Estimates for ideal, clean interfaces

1. LuRh<sub>2</sub> (100) with a Cu (111) overlayer: ML-r²SCAN+rVV10 work of interfacial separation 3.31 J m⁻²
2. rhombohedral Al<sub>2</sub>O<sub>3</sub> (0001) with a Na<sub>2</sub>Se (111) overlayer: ML-r²SCAN+rVV10 work of interfacial separation 1.82 J m⁻²
3. Pm-3n V3Ge(100) on P-3m1 Sc2C(0001): ML-r²SCAN+rVV10 work of interfacial separation 3.07 J m⁻²
4. R-3m TlSbTe2(0001) on Pmn21 Ag3AsS4(010): ML-r²SCAN+rVV10 work of interfacial separation 0.32 J m⁻²
5. Fm-3m TaN(100) on F-43m Li2AgSb(100): ML-r²SCAN+rVV10 (remark: this method failed a lab check: work of separation) work of interfacial separation 1.2 J m⁻²
6. Pm-3m SrTl(100) on R-3m RbHoSe2(10-11): ML-r²SCAN+rVV10 (remark: this method failed a lab check: work of separation) work of interfacial separation 0.87 J m⁻²
7. NaBr (100) with a tetragonal BaTiO<sub>3</sub> (100) overlayer: ML-r²SCAN+rVV10 work of interfacial separation 1.03 J m⁻²
8. DyH<sub>2</sub> (110) with a PtSn<sub>2</sub> (110) overlayer: ML-r²SCAN+rVV10 work of interfacial separation 1.44 J m⁻²
9. Zr<sub>5</sub>Al<sub>3</sub>C (0001) with a MoC (10-10) overlayer: ML-r²SCAN+rVV10 work of interfacial separation 4.47 J m⁻²
10. P42/m La2Pd2O5(100) on R-3m Sr2NBr(0001): ML-r²SCAN+rVV10 work of interfacial separation 0.46 J m⁻²
11. KLaTe<sub>2</sub> (0001) with a BeO (0001)B overlayer: ML-r²SCAN+rVV10 work of interfacial separation 0.43 J m⁻²
12. Rb<sub>2</sub>O (110) with a BiNbO<sub>4</sub> (110) overlayer: ML-r²SCAN+rVV10 work of interfacial separation 1.49 J m⁻²
13. RbSmSe<sub>2</sub> (0001) with a SnS<sub>2</sub> (0001) overlayer: ML-r²SCAN+rVV10 work of interfacial separation 0.36 J m⁻²
14. Pm-3m Sr3SnO(110) on P63/m Ti3Se4(10-10): ML-r²SCAN+rVV10 work of interfacial separation 1 J m⁻²
15. BaSe<sub>3</sub> (101) with a MgAg (110) overlayer: ML-r²SCAN+rVV10 (remark: this method failed a lab check: work of separation) work of interfacial separation 1.41 J m⁻²
16. CoPt (100) with a CrB<sub>4</sub> (100) overlayer: ML-r²SCAN+rVV10 work of interfacial separation 4.8 J m⁻²
17. LaMg<sub>3</sub> (110) with a Nb<sub>3</sub>B<sub>2</sub> (110) overlayer: ML-r²SCAN+rVV10 work of interfacial separation 3.21 J m⁻²
18. TiIr<sub>3</sub> (110) with a Co<sub>2</sub>MnAl (110) overlayer: ML-r²SCAN+rVV10 work of interfacial separation 5.13 J m⁻²
19. Zr (0001)–Sr-terminated orthorhombic perovskite-structured SrHfO<sub>3</sub> (010) interface: ML-r²SCAN+rVV10 (remark: this method failed a lab check: a work of adhesion's change between two substrates) work of separation (WoS) 1.62 J m⁻²
20. CaZnF4(112) (I41/a) on top of RbLaS2(0001) (R-3m): ML-r²SCAN+rVV10 work of interfacial separation 0.3 J m⁻²
21. CrB<sub>4</sub> (100) with a CrO<sub>2</sub> (101) overlayer: ML-r²SCAN+rVV10 work of interfacial separation 3.45 J m⁻²
22. RuSi (100) with a PtAl (110) overlayer: ML-r²SCAN+rVV10 (remark: this method failed a lab check: work of separation) work of interfacial separation 3.44 J m⁻²
23. Mo<sub>3</sub>Ga (110) with a PdHg (101) overlayer: ML-r²SCAN+rVV10 work of interfacial separation 3.11 J m⁻²
24. P6/mmm YSi2(11-20) on Pm-3m HoHg(110): ML-r²SCAN+rVV10 work of interfacial separation 1.88 J m⁻²